Estimates for ideal, clean interfaces

With ML-estimated r²SCAN+rVV10, we obtain for P42/mnm RuO2(110) on F-43m ScPdSb(100) (remark: this method failed a lab check: work of separation) a work of separation of 2.71 J/m².
Calculations on the Bi(0001) (R-3m)/ZrB2(10-11) (P6/mmm) interface with ML-estimated r²SCAN+rVV10 yield a work of separation of 1.05 J/m².
Calculations on the MgPSe3(0001) (R-3)/GaN(0001)B (P63mc) interface with ML-estimated r²SCAN+rVV10 yield a work of separation of 0.61 J/m².
With ML-estimated r²SCAN+rVV10, we obtain for the FePt(100) (P4/mmm)/CaCrO4(100) (I41/amd) interface (remark: this method failed a lab check: work of separation) a work of separation of 1.85 J/m².
Calculations on the Ru5Si3(010) (Pbam)/Ag3Sn(100) (Pmmn) interface with ML-estimated r²SCAN+rVV10 yield a work of separation of 2.47 J/m².
With ML-estimated r²SCAN+rVV10, we obtain for the LiPd(10-10) (P-6m2)/ZrS2(0001) (P-3m1) interface (remark: this method failed a lab check: work of separation) a work of separation of 1.43 J/m².
With ML-estimated r²SCAN+rVV10, we obtain for the Ru(0001) (P63/mmc)/Mo(110) (Im-3m) interface a work of separation of 5.48 J/m².
With ML-estimated r²SCAN+rVV10, we obtain for the YNi2(111) (Fd-3m)/VTc(111) (Pm-3m) interface a work of separation of 3.84 J/m².
With ML-estimated r²SCAN+rVV10, we obtain for the CrB4(101) (Pnnm)/LuIr2(110) (Fd-3m) interface a work of separation of 3.87 J/m².
Calculations on Fddd Ag2SeO4(011) on Fd-3m MgRh2O4(110) with ML-estimated r²SCAN+rVV10 yield a work of separation of 1.74 J/m².
With ML-estimated r²SCAN+rVV10, we obtain for the Ti2N(110) (P42/mnm)/Gd2BiO2(101) (I4/mmm) interface a work of separation of 3.06 J/m².
Calculations on a film of Ir(001) on YB-terminated YB2(11−21) (aluminium diboride type) with ML-estimated r²SCAN+rVV10 (remark: this method has passed no lab check, and failed one on pairs that react) yield a work of separation of 5.07 J/m².